Surrogate-model predictions

{"compound": "gallium(III) nitride (GaN)", "system": "K(Ga)-Hf(Ga) complex", "method": "estimated HSE06", "remark": "shallow levels aren't counted", "(-1/0) level's depth below the conduction band minimum [eV]": 2.21}
{"compound": "monoclinic hafnium dioxide", "space_group": "P2₁/c", "system": "Ni(Hf)-Al(Hf) complex", "method": "estimated HSE06", "remark": "shallow levels aren't counted", "(-1/0) level's depth below the conduction band minimum [eV]": 4.45}
{"compound": "indium gallium zinc oxide (InGaZnO₄)", "space_group": "P2/m", "system": "In(Ga)-Ba(In) complex, ordered alloy", "method": "estimated HSE06", "remark": "shallow levels aren't counted", "donor ionization energy (0/+1) [eV]": 2.5}
{"compound": "θ-aluminium oxide", "system": "Hᵢ-C(O) complex", "method": "ML-estimated HSE06", "remark": "shallow levels aren't counted", "(+3/+5) level's depth below the conduction band minimum [eV]": 5.81}
{"compound": "wurtzite ZnO", "space_group": "P63mc", "system": "N on O's site next to interstitial Cu", "method": "surrogate HSE06", "remark": "shallow levels aren't counted", "donor ionization energy (0/+1) [eV]": 1.14}